## hexagonal niobium nitride (10-11)/monoclinic Pd5B2 (100) interface
ML-r2SCAN+rVV10 results
remark: this method failed a lab check
work of separation: 3.81 J/m²

## Ta3Hf on an a-HfSiO4 substrate
ML-r²SCAN results
remark: a learned potential made the glass
unrelaxed work of separation: 2.53 J/m²

## Si4AsTe3 [I4/mmm, tetragonal], neutral vacant Si site, μ_Si at the Si-rich limit
ML-r2SCAN+rVV10 results
formation energy: -0.67 eV

## interface between copper dialuminide and indium phosphide (110)
ML-r2SCAN with HSE06 band edges results
remark: this method failed a lab check
electron barrier: 0.23 eV